(110)-oriented V₅FeRu₄ surface [P4/mmm] by ML-RPBE -> E_ads(S) from RPBE -2.85 eV
(111)-oriented ZnAl₇ surface [Fm3̄m] by ML-RPBE -> ΔE_CO* (RPBE) -0.49 eV
(102)-oriented RhPt₂Pb surface [P4/mmm] by ML-RPBE -> ΔE_CO* (RPBE) -1.88 eV
SrPd3Sb2 [C2/m], (310) surface by an ML model of the study of adsorption in HSE06 (starting from r2SCAN's structures) -> hydrogen adsorption energy calculated with the HSE06 hybrid functional -0.21 eV
CuAs2 [Pa-3], (111) surface by ML-RPBE -> E_ads(O) from RPBE 1.11 eV
(310)-oriented YIr₄B₄ surface [P4₂/n] by ML-RPBE -> E_ads(H) from RPBE -0.45 eV
(100)-oriented Ga₈SnO₁₄ surface [C2/m] by an ML model of the study of adsorption in HSE06 (starting from r2SCAN's structures) -> energy of adsorption of CO from the Heyd–Scuseria–Ernzerhof (HSE06) functional -0.12 eV
ZrThSi [Pnma], (101) surface by ML-RPBE -> E_ads(H) from RPBE -0.96 eV
(112̄1)-oriented Ga₃Ru₃AsSb₂ surface [P6̄2m] by ML-BEEF-vdW, on RPBE's structures -> E_ads(O) from BEEF-vdW 0.13 eV
(021)-oriented Ba₃Pd₂Sb₃ surface [Cmcm] by ML-DFT-r2SCAN -> r²SCAN ΔE_ads(H) -0.20 eV
Ni6Si5 [C2/c], (001) surface by ML-DFT-r2SCAN -> r²SCAN ΔE_ads(H) -0.51 eV
Ca3P14 [P21/c], (011) surface by an ML model of the study of adsorption in HSE06 (starting from r2SCAN's structures) -> nitrogen adsorption energy calculated with the HSE06 hybrid functional 0.79 eV
(100)-oriented Ni₂Zn₃Ge surface [Fd3̄m] by ML-RPBE -> ΔE_CH₃* (RPBE) 0.87 eV
(001)-oriented Rh₉Al surface [Cmmm] by ML-RPBE -> E_ads(N) from RPBE -0.28 eV
(112̄1)-oriented CuPd₅ surface [P6̄2m] by an ML model of the study of adsorption in HSE06 (starting from r2SCAN's structures) -> energy of adsorption of CO from the Heyd–Scuseria–Ernzerhof (HSE06) functional -2.04 eV
BeReON2H [R3m], (0001) surface by ML-DFT-r2SCAN -> r²SCAN ΔE_ads(O) 1.53 eV
(101)-oriented Sc₆MgAl₂ surface [P4₂/mnm] by ML-BEEF-vdW, on RPBE's structures -> E_ads(H) from BEEF-vdW -1.06 eV
(0001)-oriented CaTi₄B₄ surface [R3̄] by ML-DFT-r2SCAN -> r²SCAN ΔE_ads(H) -1.16 eV
(0001)-oriented Bi₂Sn₂S₅ surface [P3̄m1] by ML-RPBE -> E_ads(C) from RPBE 4.75 eV
(001)-oriented ZrNiPt surface [Pnma] by an ML model of the study of adsorption in HSE06 (starting from r2SCAN's structures) -> energy of adsorption of OH from the Heyd–Scuseria–Ernzerhof (HSE06) functional -1.34 eV
(001)-oriented Pr₃In₃Ge₈ surface [Immm] by ML-RPBE -> E_ads(H) from RPBE 0.17 eV
Ca4AgIn [P21/m], (010) surface by ML-RPBE -> ΔE_COOH* (RPBE) -2.03 eV
(100)-oriented Y₆C₃S₂ surface [C2/m] by an ML model of the study of adsorption in HSE06 (starting from r2SCAN's structures) -> energy of adsorption of CO from the Heyd–Scuseria–Ernzerhof (HSE06) functional -2.50 eV
Sn2CS [P63/mmc], (0001) surface by ML-RPBE -> E_ads(H) from RPBE 0.61 eV